# Surrogate-model predictions for possibly hypothetical materials

| crystal | symmetry | theory | Q_LSP (−ε′/ε″) at 633 nm |
|---|---|---|---|
| Li₂IrAg | Fm-3m | ML-r²SCAN | 0.68 |
| InGaBi₆ | P-3m1 | ML-r²SCAN | 1.06 |
| Hf₂Fe₂Co₆SnSb₃ | P-4m2 | ML-r²SCAN | 0.01 |
| RhPdZnSn | F-43m | ML-r²SCAN | 0.25 |
| Mn₈Pt₂Bi | C2/m | ML-r²SCAN | 0.02 |
| MgZrZn2Cu4 | C2/m | ML-r²SCAN | 0.23 |
| Fe15Zn | Pm-3m | ML-r²SCAN | 0.13 |
| Ca3Ti36Ag6Pt20 | Im-3 | ML-r²SCAN | 0.08 |